Surrogate-model predictions

ML-r2SCAN+rVV10 gives Pm-3m SrTl(100) on R-3 Ba2BiSbO6(01-12) (remark: this method failed a lab check: work of separation) an ideal work of separation of 0.73 J/m2.
ML-r2SCAN+rVV10 predicts that a film of MgCu2-type YPt2 (100) on rhombohedral B13C2 (01-12) has an ideal work of separation of 4.15 J/m2.
ML-r2SCAN+rVV10 gives a film of cubic LaCd (110) on tetragonal FePd (001) an ideal work of separation of 3.03 J/m2.
ML-r2SCAN+rVV10 gives P-6m2 WN(0001) on Pm-3m NdZn(111) an ideal work of separation of 3.97 J/m2.
ML-r2SCAN+rVV10 gives the CuAu (101)/rhombohedral trifluoride-structured AlF3 (01−12) interface (remark: this method failed a lab check: a work of adhesion's change between two substrates) an ideal work of separation of 0.45 J/m2.
ML-r2SCAN+rVV10 predicts that a film of MgCu2-type ScNi2 (110) on hexagonal SrAg5 (0001) has an ideal work of separation of 2.6 J/m2.
ML-r2SCAN+rVV10 gives a film of face-centered cubic Pd (100) on rhombohedral NaHoS2 (10-14) (remark: this method failed a lab check: work of separation) an ideal work of separation of 1.71 J/m2.
ML-r2SCAN+rVV10 gives a film of orthorhombic TiSi (210) on monoclinic InTaO4 (010) (remark: this method failed a lab check: work of separation) an ideal work of separation of 1.79 J/m2.
ML-r2SCAN+rVV10 gives the Mo (110)/SiC (11−20) (4H type) interface (remark: this method failed its lab check) an ideal work of separation of 4.11 J/m2.
ML-r2SCAN+rVV10 predicts that a film of trigonal Ge2Sb2Te5 (0001) on hexagonal CdSe (0001)A has an ideal work of separation of 0.26 J/m2.
ML-r2SCAN+rVV10 gives a film of hexagonal SrPd5 (11-21) on orthorhombic WP2 (010) an ideal work of separation of 2.75 J/m2.
ML-r2SCAN+rVV10 predicts that a film of cubic IrP3 (100) on tetragonal LiOH (001) has an ideal work of separation of 0.18 J/m2.
ML-r2SCAN+rVV10 predicts that a film of cubic ZrMo2 (100) on kesterite-type Cu2ZnSnS4 (100) (remark: this method failed a lab check: work of separation) has an ideal work of separation of 3.76 J/m2.
ML-r2SCAN+rVV10 gives a film of tetragonal CuGaS2 (101) on tetragonal AgGaS2 (110) an ideal work of separation of 0.55 J/m2.
ML-r2SCAN+rVV10 predicts that I-42d CuGaSe2(101) on P42/mnm GeO2(110) has an ideal work of separation of 0.79 J/m2.
ML-r2SCAN+rVV10 gives a film of orthorhombic YCuS2 (100) on orthorhombic Au2O3 (100) an ideal work of separation of 2.83 J/m2.
ML-r2SCAN+rVV10 gives a film of tetragonal MoB (001) on tetragonal Hf2Si (001) an ideal work of separation of 4.63 J/m2.
ML-r2SCAN+rVV10 predicts that a film of MAX-phase Ti2GaN (10-10) on rhombohedral GeTe (11-20) (remark: this method failed a lab check: work of separation) has an ideal work of separation of 1.25 J/m2.
ML-r2SCAN+rVV10 predicts that a film of 3C-Ag (111) on tetragonal TaAs (101) has an ideal work of separation of 1.84 J/m2.
ML-r2SCAN+rVV10 gives a film of orthorhombic PtO2 (100) on tetragonal Si3Ge (112) [diamond structure (110)] an ideal work of separation of 4.2 J/m2.
ML-r2SCAN+rVV10 gives P21/m Ir4Si5(001) on Fm-3m Be2C(111) (remark: this method failed a lab check: work of separation) an ideal work of separation of 1.79 J/m2.
ML-r2SCAN+rVV10 gives a film of cubic Yb (111) on hexagonal Mg (10-11) an ideal work of separation of 1.45 J/m2.
ML-r2SCAN+rVV10 predicts that Pm-3m Ti3AlC(100) on Pm-3m PrHg(110) has an ideal work of separation of 2.15 J/m2.
ML-r2SCAN+rVV10 predicts that Fm-3m Ag(100) on P63mc Ru7B3(10-10) has an ideal work of separation of 2.81 J/m2.